CoHf deposited on a-SiO2 / ML-r²SCAN (remark: a learned potential made the glass; this method failed a lab check) / effective work function 3.66 eV
Fm-3m Cu(111) on P-4m2 AlInP2(100) [zincblende (110)] / ML-r2SCAN+rVV10 with HSE06 band edges (remark: this method failed a lab check) / n-type Schottky barrier height 0.93 eV
Pm-3m CsPbCl3(100) with an I4_1md TaP(001) overlayer / ML-r2SCAN+rVV10 with HSE06 band edges (remark: this method failed a lab check) / n-type Schottky barrier height 0.88 eV
AlAs0.9375P0.0625/Al0.9375Ga0.0625As on GaAs(110) / ML-HSE06 with spin–orbit coupling (remark: this method failed a lab check) / ΔEv (AlAs0.9375P0.0625 relative to Al0.9375Ga0.0625As) -0.06 eV